A fitted model's guesses for known or invented materials (not calculations):

According to ML-r2SCAN+rVV10, glassy (HfO2)0.564(ZrO2)0.372(Al2O3)0.064 (remark: a learned potential made the glass) has a formation energy of -3.65 eV/atom.
At the ML-r2SCAN+rVV10 level, glassy Si28N10O14H48 (ρ = 2.102 g/cm³) (remark: a learned potential made the glass) shows a formation energy of -0.76 eV/atom.
According to ML-r2SCAN+rVV10, glassy Zr21As79 (remark: a learned potential made the glass) has a formation energy of -0.44 eV/atom.
At the ML-r2SCAN+rVV10 level, glassy (ZrO2)0.542(WO3)0.253(Ta2O5)0.108(Y2O3)0.096 (remark: a learned potential made the glass) shows a formation energy of -3.21 eV/atom.